Calculated results with some random noise added

monoclinic HfO₂ (space group P2₁/c, No. 14), S–O defect pair (S_O–Oᵢ) by approximate hybrid DFT (HSE06) (remark: S_O–O_i(0) has rearranged away from the named sites) -> binding energy (positive if they attract) (S_O(0) + O_i(0) → S_O–O_i(0)) 1.74 eV